ML estimates (not first-principles results):

## Ca2BiGaO6 in P2_1/c
ML-r2SCAN+SOC results
linear spin-splitting coefficient of the conduction band: 0.0000 eV Å

## NaLiMg2As4S2 in P-3m1
ML-r2SCAN+SOC results
linear spin-splitting coefficient of the conduction band: 0.0000 eV Å

## SrV2GeO8 in P-3
ML-r2SCAN+SOC results
linear spin-splitting coefficient of the conduction band: 0.0000 eV Å

## SrCu2SiS4 in I222
ML-r2SCAN+SOC results
linear spin-splitting coefficient of the conduction band: 0.0558 eV Å